Within ML-r2SCAN+U, Ni2TiSnO6 [R3] is found to have a predicted slope of E_g versus the natural logarithm of volume of -0.2 eV.

Within ML-r2SCAN+U+rVV10, Au2Cu(SO3)2 [C2/m] is found to have a Curie-Weiss temperature θ_CW of -24 K.

Pr2MgThO6 [C2/m] was studied in ML-r2SCAN (remark: 4f levels left out), where its predicted slope of E_g versus the natural logarithm of volume equals 0.6 eV.

AgV2(PtO4)3 [R-3c] was studied in ML-r2SCAN+U, where its highest spin moment in any atom-centred sphere equals 0.3 μ_B.